Surrogate-model predictions

Formula	Functional	Remark	W_sep [J m-2]
Co2AlSi2(01-11) [P-3m1] with a Li(100) [Im-3m] overlayer	ML-r2SCAN+rVV10	-	2.02
Pnma PtSi(011) on I41/a BaMoO4(101)	ML-r2SCAN+rVV10	this method failed a lab check: work of separation	0.83